Compound	Symmetry	System	Functional	Remark	Result
amorphous Ta86Sr14 oxide	-	-	ML-r²SCAN+rVV10	a learned potential made the glass	ρ 7.26 g cm⁻³
amorphous Ti0.1Hf0.9O2 deposited on Ge	-	-	ML-r²SCAN with hybrid band edges	a learned potential made the glass; this method failed a lab check	conduction band offset (Hf0.9Ti0.1O2 minus Ge) 2.30 eV
Zr4AuN2	Cmcm	-	ML-r²SCAN	-	plasma frequency ωp 3.16 eV
Zn3Fe4Si3O12Se	P-43n	-	ML-r²SCAN+U	-	hole eff. mass 31.1 m₀
interface of NaTaO3 with CaSnO3, coherently strained to (001)-oriented BaSn0.5Ge0.5O3	-	-	an ML model of a dielectric-dependent hybrid+SOC	this method failed a lab check	conduction band lineup (CaSnO3 measured from NaTaO3) 0.09 eV
Ni2Pd6Sb	Immm	-	ML-r²SCAN	without LO-TO splitting	highest optical phonon frequency at Γ 232 cm⁻¹
Cs2CdI2Cl2	I4/mmm	-	ML-HSE	-	predicted band gap Eg 3.34 eV
GaW on top of amorphous HfO2	-	-	ML-r²SCAN	a learned potential made the glass	unrelaxed work of adhesion 0.92 J/m2
(100) Rb4KBaNi8Ga8(PO)F48·2H2O surface	P1	-	ML-r²SCAN	-	surface energy 0.48 J/m2
AgNbO3/SrZr0.5Hf0.5O3 on BaHf0.75Ge0.25O3(001)	-	-	an ML model of a dielectric-dependent hybrid+SOC	this method failed a lab check	conduction band lineup (SrZr0.5Hf0.5O3 measured from AgNbO3) 2.70 eV
crystalline AgPt on amorphous HfO2	-	-	ML-r²SCAN	a learned potential made the glass	unrelaxed work of adhesion 0.93 J/m2
C16H19BrO3S	P-1	-	ML-r²SCAN+rVV10	-	hole eff. mass 11.0 m₀
Mn3Ca on top of amorphous SiO2	-	-	ML-r²SCAN	a learned potential made the glass	unrelaxed work of adhesion 2.14 J/m2
EuCo4Si4B	I4/mmm	neutral Co vacancy, Co-rich	ML-r²SCAN	-	defect formation energy 1.85 eV
MgTiO3(0001)–Rh(111) interface	-	-	ML-r²SCAN+rVV10 with HSE06 band edges	-	n-type barrier height 2.28 eV
amorphous Fe–Hf–Ge alloy (89 at.% Fe, 6 at.% Hf and 5 at.% Ge)	-	-	ML-r²SCAN	a learned potential made the glass	ρ 8.34 g cm⁻³
amorphous Sb32Si28Se40	-	-	an ML model of a learned potential	-	ρ 4.27 g cm⁻³
SrMg2Zn6	Immm	-	ML-r²SCAN	-	plasma frequency ωp 5.62 eV
a-W0.47Al0.32Si0.12Zr0.09Ox	-	-	ML-r²SCAN+rVV10	a learned potential made the glass	ρ 4.62 g cm⁻³
a-SiBAlOx (Si:B:Al = 86:11:3)	-	-	ML-r²SCAN with HSE06's shift	a learned potential made the glass; this method failed a lab check	predicted Tauc gap energy ET 8.04 eV
(001) Sr4Ga3C surface	Pmm2	-	an ML model of the study of adsorption in HSE06+D4 (starting from r²SCAN+rVV10's structures)	-	O adsorption energy (HSE06+D4) -1.50 eV
Mg2ZnMoO6	R3	-	ML-r²SCAN	-	static εr 20.4
interface of In0.25Al0.75As0.1875P0.8125 with GaP0.6875As0.3125, coherently strained to (110)-oriented GaAs	-	-	ML-HSE06+SOC	this method failed a lab check	valence band lineup (In0.25Al0.75As0.1875P0.8125 measured from GaAs0.3125P0.6875) -0.54 eV
(210) Zr3Re2 surface	P4/mbm	-	an ML model of the study of adsorption in HSE06 (starting from r²SCAN's structures)	-	HSE06 adsorption energy of H -1.24 eV